We used a machine-learned model to estimate what the named method would give for every value below; these are not calculations or measurements. Some random noise has been added.

For a vacancy of Si next to Zr on Si's site in 4H-SiC (P63mc), we find the ML-estimated HSE E_bind (neutral defects, energy cost of separating the pair) to be about 0.1 eV.
For a Pd–Pd defect pair (Pdᵢ–Pd_Ge) in diamond-cubic Ge (Fd3̄m), we find the ML-estimated HSE pairing energy (energy cost of separating the pair) for neutral pair from neutral constituents to be 1.73 eV.
Next is a single Zn interstitial in the interfacial region of PtGa$_2$/Si(111) (remark: an idealized interface), where ML-estimated r²SCAN puts the minimum segregation energy (interface minus semiconductor interior, at the most favourable site) at -1.6 eV.
If you need the total cluster binding energy for a single As3AlV defect in Si (remark: all defects neutral), ML-estimated HSE gives 6.25 eV.
This section concerns a substitutional Se atom at the NbB/Si(001) interface (remark: an idealized interface), whose interface segregation energy in ML-estimated r²SCAN is -1.60 eV.
ML-estimated r²SCAN | the Mo$_3$Ge/Si(111) heterointerface hosting an extra Ni atom between lattice sites (remark: an idealized interface) | best-site segregation energy | about -1.7 eV
The pair dissociation energy (energy needed to split the neutral pair into isolated neutral defects) for a complex of P on the Se sublattice and Te at a site normally held by Se at nearest-neighbour separation in monolayer MoSe$_2$, according to ML-estimated HSE, is 0.78 eV.
The entry for an interstitial Au atom located at the Si(111)/Li (bcc) boundary (remark: an idealized interface) records the ML-estimated r²SCAN segregation energy (negative when the best interface site is more stable than a site inside the semiconductor) as -4.0 eV.
With exchange and correlation described by ML-estimated r²SCAN, the bulk-to-interface transfer energy (dopant energy at the best interface site minus that in the semiconductor) for substitutional Bi at the interface that Si(110) forms with BaGe$_6$ (remark: an idealized interface) is about -1.6 eV.
For an interface holding O at 4.1 atoms per nm² between Sn(100) and ζ-Fe2N-type W$_2$C(111) (remark: not checked against measurements), the relaxed separation work at the ML-estimated r²SCAN level of theory is 1.04 J/m2.
The short answer is that the ML-estimated r2SCAN+rVV10 interfacial work of separation (both surfaces relaxed, impurity retained by the one that binds it more strongly) for Re(0001) on rock salt-type NbN(001) with Cl at a dose of 7.2e14 cm^-2 between them (remark: this method has passed no lab check, and failed one on pairs that react) is 0.93 J/m2.
We report the ML-estimated r²SCAN dopant segregation energy for the LaGa$_2$/Si(001) heterointerface hosting an extra W atom between lattice sites (remark: an idealized interface) as -1.6 eV.
Within ML-estimated HSE, the pair binding energy (neutral pair from neutral constituents, energy cost of separating the pair) for the Ru_Zr–v_O pair in monoclinic ZrO₂ (P2₁/c) comes to 3.7 eV.
Our ML-estimated r2SCAN+rVV10 estimate of the relaxed work of separation (cost per unit area of detaching the film, with the impurity on the more favourable face) for the Al$_3$Sc(111)/TiSi$_2$(111) (C54 type) junction incorporating S at a dose of 1.0e15 cm^-2 (remark: this method has passed no lab check, and failed one on pairs that react) is 1.5 J/m2.
In this work, the relaxed work of separation (impurity left on the energetically preferred surface) for Ga(010)/SiC(11$\bar{2}$0) (4H type) with N at a coverage of 3/4 ML between film and substrate (remark: this method failed its lab check) at the ML-estimated r2SCAN+rVV10 level is 3.1 J/m2.
The value we adopt for the ML-estimated HSE binding energy (positive = bound) for neutral pair from neutral constituents of a pair made of fluorine replacing germanium and iron replacing germanium in zinc blende SiGe (F-43m, ordered alloy phase) is about 1.3 eV.
The predicted Eb (neutral defects, positive = bound) for the Ta_{i}–Ti_{i} complex in diamond cubic Si, using ML-estimated HSE, is 0.54 eV.
